Estimated by a model fitted to DFT

[surrogate r²SCAN] lanthanum sesquioxide in P-3m1, #164, diffusion of the C_{La}-V_{La} complex, hexagonal, charge state -2: migration barrier = 1.97 eV
[ML-predicted HSE06] red copper oxide in Pn-3m, #224, P diffusing interstitially, cuprite, charge state +5: migration barrier = 1.57 eV